Please note that all values here are machine-learned estimates of the indicated method's results, not actual calculations or measurements. Some random noise has been added.

Applied to a defect pair of molybdenum on a lattice site and nitrogen in an interstitial position (Mo_Ge–N_i) in α-Ge, ML-estimated HSE06 gives the pairing energy for neutral pair from neutral constituents (positive if bound) as 2.37 eV.
System: the B interstitial attached to the Be4V cluster in diamond-cubic germanium; functional: ML-estimated HSE06; trap binding energy (last interstitial only, all species neutral, positive if trapped): 1.7 eV.
Within ML-estimated HSE06, the association energy (neutral defects, positive if bound) for the (Be_Si–Zr_i) defect complex in Si comes to 2.4 eV.
Estimated pairing energy (energy cost of separating the pair) for neutral defects for a Hf-for-Si substitution adjacent to an interstitial Mn atom in zinc-blende SiGe (alloy in an ordered configuration) (ML-estimated HSE06): 0.91 eV.
Next is the Sc(Si)-Y(Si) associate in diamond cubic Si (Fd-3m, cubic), where ML-estimated HSE06 puts the binding energy (positive if they attract) (between neutral defects) at 2.54 eV.
The value we adopt for the ML-estimated HSE06 capture energy (drop in energy on adding one neutral interstitial to the neutral cluster) of the Cu_i defect trapped by a vacancy decorated with two B on adjacent substitutional sites in diamond cubic Si (Fd-3m) is 3.4 eV.
This section concerns substitutional rhenium neighboring an interstitial silver atom in silicon, whose binding energy (positive if they attract) (between neutral defects) in ML-estimated HSE06 is 2.6 eV.
With the ML-estimated HSE06 functional, the incremental binding energy (separate cluster and interstitial minus the combined complex, all neutral) for silicon (Si) containing an extra Ta atom between lattice sites attached to the vacancy-dopant cluster C4V works out to 4.31 eV.
The ML-estimated HSE06 functional places the interstitial-to-cluster binding energy for Pt at an interstitial site held at the As2V cluster in diamond cubic Si (Fd-3m) (remark: all defects neutral) at 3.5 eV.
Next is Fe on Si's site next to interstitial Na in diamond cubic Si (Fd-3m), where ML-estimated HSE06 puts the binding energy (positive if they attract) (between neutral defects) at 1.15 eV.
System: the copper–cadmium complex (Cuᵢ–Cd(Ge)) in zinc-blende Si₀.₅Ge₀.₅ (an ordered alloy); functional: ML-estimated HSE06; binding energy of the complex (neutral defects, isolated defects minus complex): about 1.52 eV.
For the (Ruᵢ + Auᵢ) complex in diamond-cubic Ge (Fd-3m), the ML-estimated HSE06 association energy (> 0 is attractive) for neutral defects is 0.8 eV.
Within the ML-estimated HSE06 approximation, the complex binding energy (positive if bound) for neutral defects for a defect pair of interstitial Zr and a substitutional Zn dopant in diamond-cubic Ge (No. 227) takes the value 2.06 eV.
Next is the defect in diamond cubic Si (Fd-3m) made by adding one O atom in an interstitial position to the vacancy-dopant cluster Ge3V, where ML-estimated HSE06 puts the neutral-interstitial binding energy at 2.1 eV.
We report the ML-estimated HSE06 association energy (energy released on pairing) for neutral defects for the molybdenum-nickel pair (Mo_i–Ni_Ge) in Ge as 2.17 eV.
If ML-estimated HSE06 is used for the Mg4V complex in diamond-cubic germanium (Fd-3m) after capturing interstitial Hf, the resulting interstitial detachment energy (cost of moving the added interstitial far from the cluster, all species neutral) is about 2.0 eV.
Using ML-estimated HSE06, we find that the cluster binding energy (isolated neutral vacancy and dopants minus the neutral cluster) for a vacancy with one Zn and three N on neighbouring lattice sites in diamond-cubic germanium is 5.95 eV.
